Neural-network predictions for known or invented materials (not calculations)

Ca₄Fe₆Rh₇ (Im3̄m) by ML-r²SCAN → Poisson's ratio σ 0.31
RhZr₅ (C2/m) by ML-r²SCAN → Poisson's ratio σ 0.32
BrNa (Fm3̄m) by ML-r²SCAN → Poisson's ratio σ 0.24
AgCa₁₁Ge₁₄La₇Te₁₄ (P4/nmm) by ML-r²SCAN → Poisson's ratio σ 0.24
Fe₃Ga₃Sc₂ (Fm3̄m) by ML-r²SCAN → Poisson's ratio σ 0.32
Mn₃Pd₂Rh₂Sc₂Zr₃ (C222) by ML-r²SCAN → Poisson's ratio σ 0.34
InLaSSe (P6̄m2) by ML-r²SCAN+rVV10 → Poisson's ratio σ 0.30
Mn₁₈P₁₂Ru₄Sc₃V₂ (P3m1) by ML-r²SCAN → Poisson's ratio σ 0.21